- Ti2Ga3 contact on AlN(10-10): ML-r2SCAN with HSE06 band edges (remark: this method failed a lab check) n-type Schottky barrier 2.5 eV
- FeNi3 contact on c-BN(110): ML-r2SCAN with HSE06 band edges (remark: this method failed a lab check) n-type Schottky barrier 3.0 eV
- CuS contact on GaN(000-1): ML-r2SCAN with HSE06 band edges (remark: this method failed a lab check) n-type Schottky barrier 2.0 eV
- NbRh3 contact on O-terminated diamond(100): ML-r2SCAN with HSE06 band edges (remark: this method failed a lab check) n-type Schottky barrier 3.4 eV